# Neural-network predictions for possibly hypothetical materials

When the PdTe–GaAs (110) interface is calculated with ML-DFT-r2SCAN, the interface energy is 0.61 J/m². When the (103) surface plane of BeAl2Se4 (I-4, no. 82) is calculated with ML-DFT-r2SCAN, the surface energy is 0.65 J/m2. We ran ML-DFT-r2SCAN on LiGe2P (P42/nmc) and found that its hole mass is 0.323 m_e. We ran ML-r2SCAN+rVV10 on La8Sb3Te4S (R-3m) and found that its estimated band gap is 0.00 eV. We ran ML-r2SCAN with HSE06's shift on a-Y0.56Si0.15La0.16Hf0.13O1.64 (remark: a learned potential made the glass; this method failed a lab check) and found that its estimated Tauc gap is 5.58 eV. When Nb8W5Pt3 (Im-3m) is calculated with ML-DFT-r2SCAN, the formation energy is -0.24 eV/atom. We ran ML-DFT-r2SCAN on Ru4ZnSi3 (P1) and found that its plasma frequency is 2.82 eV. We ran ML-DFT-r2SCAN on Pb2CaSr4 (R-3m, no. 166) and found that its resistivity at 300 K is 84 μΩ cm.